Rough figures, taken from calculations and perturbed at random

## polar orthorhombic HfO2 [Pca21], substitutional Zr on the Hf site with one Sr atom in place of a host Hf atom as its nearest neighbour
approximate HSE06 results
remark: the host may rearrange around Sr_Hf–Zr_Hf(+1)
+1/0 level below the conduction band minimum: 5.34 eV

## wurtzite AlN [P63mc], S_N-N_i complex
approximate HSE06 results
binding energy (positive if they attract) (S_N(+1) + N_i(-1) → S_N–N_i(0)): 0.89 eV

## silicon, Bi_Si-V_Si pair
approximate HSE06 results
binding energy of the pair in charge state +1: 1.16 eV

## 4H-SiC, As on Si's site next to interstitial N
approximate HSE06 results
(+2/+1) level measured from the valence band maximum: 0.44 eV

## α-Al2O3, nearest-neighbour configuration of an empty O lattice site and a vacancy left by a missing O atom
approximate HSE06 results
binding energy (positive if they attract) (v_O(-2) + v_O(0) → v_O–v_O(-2)): 1.55 eV

## wurtzite GaN, arsenic at a nitrogen site paired with cadmium in place of one gallium atom
approximate HSE06 results
remark: As_N–Cd_Ga can rearrange into a lower defect
binding energy with pair and constituents neutral: 0.53 eV

## monoclinic ZrO2, V_O vacancy beside a fluorine atom occupying an oxygen site
approximate HSE06 results
binding energy for all-neutral constituents: -0.03 eV

## c-BN, Be_B-V_B complex
approximate HSE06 results
remark: Be_B–v_B can rearrange into a lower defect
binding energy of the complex formed via Be_B(-1) + v_B(-1) → Be_B–v_B(-2): -0.95 eV